Machine-learning estimates, not calculations

At the ML-predicted r2SCAN+rVV10 level, the TaC(100)/InSb(111)A interface (remark: this method failed a lab check: work of separation) shows a work of separation W_sep of 0.84 J m-2.
At the ML-predicted r2SCAN+rVV10 level, the hexagonal CdS(10-10)/Cu2CdSiSe4(010) interface shows a work of separation W_sep of 0.81 J m-2.
At the ML-predicted r2SCAN+rVV10 level, the BaZrO3(100)/Ge(100) interface shows a work of separation W_sep of 1.47 J m-2.
According to ML-predicted r2SCAN+rVV10, the Ti3Al(10-10)/Ga(100) interface has a work of separation W_sep of 3.04 J m-2.
At the ML-predicted r2SCAN+rVV10 level, the ScSb(100)/hexagonal CdS(10-10) interface (remark: this method failed a lab check: work of separation) shows a work of separation W_sep of 0.66 J m-2.
At the ML-predicted r2SCAN+rVV10 level, the Cs(100)/ZnTe(100) interface (remark: this method failed a lab check: work of separation) shows a work of separation W_sep of 1.02 J m-2.
According to ML-predicted r2SCAN+rVV10, Cu(001) on a scheelite-structured HfGeO4(001) substrate (remark: this method failed a lab check: a work of adhesion's change between two substrates) has a work of separation W_sep of 1.05 J m-2.
According to ML-predicted r2SCAN+rVV10, RuAl(110) on PbF2(111) (fluorite structure) (remark: this method failed a lab check: a work of adhesion's change between two substrates) has a work of separation W_sep of 0.98 J m-2.
At the ML-predicted r2SCAN+rVV10 level, the MgWO4(110)/ZnTe(110) interface shows a work of separation W_sep of 0.23 J m-2.
At the ML-predicted r2SCAN+rVV10 level, F-43m SiGe(110) on I-42d ZnSiAs2(101) shows a work of separation W_sep of 1.53 J m-2.
At the ML-predicted r2SCAN+rVV10 level, the LaZn(100)/LaPb3(100) interface shows a work of separation W_sep of 1.89 J m-2.
At the ML-predicted r2SCAN+rVV10 level, P63/mmc CuS(0001) on Pmn21 Cu2CdGeS4(010) (remark: this method failed a lab check: work of separation) shows a work of separation W_sep of 0.77 J m-2.